Output of a DFT surrogate (not calculations):

- Th12Zr8Ge3As15Au2 in Cmmm: ML-r2SCAN+rVV10 formation energy from the elements -1.31 eV/atom
- Rb2Ca6Mn8Si15H3O42(AlO3) in P1, neutral Si monovacancy, Si-rich: ML-r2SCAN+U formation energy E_f 2.92 eV